# A fitted model's guesses for known or invented materials (not first-principles results)

Task: estimate the ML model of the study of a defect (r2SCAN+rVV10, against HSE06's band edges) result for a nitrogen dopant on an oxygen site (N_O) in brownmillerite Sr2ScGaO5 (remark: further charges may be stable).
Answer: defect formation energy at mid-gap under the most favorable growth conditions 1.58 eV

Task: estimate the ML model of the study of a defect (r2SCAN, against HSE06's band edges) result for interstitial As in Ag2ZnSiO4 (Pc) (remark: further charges may be stable).
Answer: defect formation energy at mid-gap under the most favorable growth conditions 3.84 eV

Task: estimate the ML-r2SCAN with HSE06 band edges result for an oxygen dopant on a magnesium site (O_Mg) in MgSiP2 (Pna2_1) (in the growth environment that most promotes this defect) (remark: further charges may be stable).
Answer: defect formation energy at mid-gap 2.71 eV

Q: What does an ML model of the study of a defect (r2SCAN+rVV10, against HSE06's band edges) give for interstitial hydrogen (H_i) in Mn2VS4 (P-1) (remark: further charges may be stable)?
A: The defect formation energy at mid-gap under the most favorable growth conditions is 1.29 eV.

Task: estimate the ML-r2SCAN with HSE06 band edges result for Tl vacancy in AgTlGa2S4 (I-42m) (in the growth that favours it most) (remark: further charges may be stable).
Answer: defect formation energy at mid-gap -0.24 eV

Q: What does ML-r2SCAN with HSE06 band edges give for a zirconium dopant on a lanthanum site (Zr_La) in La2(SeO3)3 (Pnma) (in the growth environment that most promotes this defect) (remark: further charges may be stable)?
A: The defect formation energy at mid-gap is 1.95 eV.

Q: What does ML-r2SCAN with HSE06 band edges give for a nitrogen dopant on an oxygen site (N_O) in MgGeO3 (Cmcm) (in the growth environment that most promotes this defect) (remark: further charges may be stable)?
A: The defect formation energy at mid-gap is 2.75 eV.

Q: What does ML-r2SCAN with HSE06 band edges give for a nickel dopant on a tantalum site (Ni_Ta) in Ta2Pt3Se8 (Pbam) (in the growth environment that most promotes this defect) (remark: further charges may be stable)?
A: The defect formation energy at mid-gap is 2.06 eV.